{"compound": "CuZn(110) on top of PtSi(210)", "method": "ML-r²SCAN+rVV10", "spacing [Å]": 1.66}
{"compound": "CuPd(110) on SrO(110) (rock salt structure)", "method": "ML-r²SCAN+rVV10", "spacing [Å]": 2.32}
{"compound": "NiAl(110) on top of LiNbO3(11−20)", "method": "ML-r²SCAN+rVV10", "spacing [Å]": 1.68}
{"compound": "La(111) on top of Al-terminated Ta2AlC(0001)", "method": "ML-r²SCAN+rVV10", "spacing [Å]": 2.61}
{"compound": "Ta(110) on top of MoN(0001)", "method": "ML-r²SCAN+rVV10", "spacing [Å]": 1.18}
{"compound": "Ru(0001) on top of PtSi(011)", "method": "ML-r²SCAN+rVV10", "spacing [Å]": 1.85}
{"compound": "Hf(0001) on top of B-terminated MgB2(10−14)", "method": "ML-r²SCAN+rVV10", "spacing [Å]": 1.26}
{"compound": "Au(001) on top of YB6(111)", "method": "ML-r²SCAN+rVV10", "spacing [Å]": 1.80}
{"compound": "Pb(111) on top of NaF(110)", "method": "ML-r²SCAN+rVV10", "spacing [Å]": 2.94}
{"compound": "In(101) on NaTaO3(010) (orthorhombic perovskite structure)", "method": "ML-r²SCAN+rVV10", "spacing [Å]": 2.45}
{"compound": "Pb(001) on top of V-terminated SrVO3(001)", "method": "ML-r²SCAN+rVV10", "spacing [Å]": 2.72}
{"compound": "Zn(0001) on top of NaF(001)", "method": "ML-r²SCAN+rVV10", "spacing [Å]": 2.83}
{"compound": "TiN(001) on B-ended AlB2(10−14) (aluminium diboride structure)", "method": "ML-r²SCAN+rVV10", "spacing [Å]": 1.89}
{"compound": "Mo(110) on TiSi2(001) (C54 structure)", "method": "ML-r²SCAN+rVV10", "spacing [Å]": 2.13}
{"compound": "Sn(100) on top of baddeleyite-type ZrO2(−111)", "method": "ML-r²SCAN+rVV10", "spacing [Å]": 2.17}
{"compound": "Pd(001) on top of VB(111)", "method": "ML-r²SCAN+rVV10", "spacing [Å]": 1.59}